Predictions of a model fitted to DFT for known or invented materials.

compound & space group & system & functional & ionisation energy [eV] \\
\hline
MoS$_{2}$Se$_{2}$W & P-6m2, no. 187 & (10-12) facet & ML-r²SCAN+rVV10 & 5.10 \\
LiMg2AlTe4 & I-4 & (120) surface & ML-r2SCAN meta-GGA & 5.68 \\
NaS$_{2}$Sb & R-3, no. 148 & (10-11) facet & ML-r²SCAN+D4 & 5.04 \\
O$_{6}$W$_{2}$Zr & Pbcn, no. 60 & (001) facet & ML-r2SCAN meta-GGA & 4.96 \\
WAl2O6 & P21212 & (101) surface & ML-r²SCAN+U+rVV10 & 7.76 \\
Mg$_{4}$SSe$_{2}$Te & I-42m, no. 121 & (102) facet & ML-r2SCAN meta-GGA & 6.16 \\
CaTa2V2O11 & R-3m & (0001) surface & ML-r²SCAN+U & 6.69 \\
Ca$_{3}$Sr$_{5}$Te$_{8}$ & R-3m, no. 166 & (11-20) facet & ML-r2SCAN meta-GGA & 4.65 \\
Ba2CaO3 & C2/m & (131) surface & ML-r²SCAN+rVV10 & 3.39 \\
Ge$_{2}$S$_{7}$Sr$_{3}$ & I4/mmm, no. 139 & (001) facet & ML-r2SCAN meta-GGA & 4.80 \\
RbLuSe2 & P21/c & (010) surface & ML-r2SCAN meta-GGA & 4.42 \\
GaGeNaO$_{4}$ & R3, no. 146 & (01-12) facet & ML-r2SCAN meta-GGA & 6.29 \\
K$_{2}$O$_{11}$Ta$_{4}$ & R-3c, no. 167 & (11-20) facet & ML-r2SCAN meta-GGA & 6.53 \\
CdF$_{16}$Ni$_{3}$V$_{4}$ & Immm, no. 71 & (100) facet & ML-r²SCAN+U & 4.71 \\
CaAl2C2 & P-3m1 & (10-13) surface & ML-r2SCAN meta-GGA & 3.33 \\
CaVF7 & P21/m & (100) surface & ML-r2SCAN meta-GGA & 9.81 \\